Output of a DFT surrogate:

Zr7Se12 (P42/nmc) / ML-r²SCAN / Poisson's ratio 0.26